{"compound": "Sr5Bi4Te", "space_group": "Cm", "method": "ML-r²SCAN", "G-modulus [GPa]": 17.1}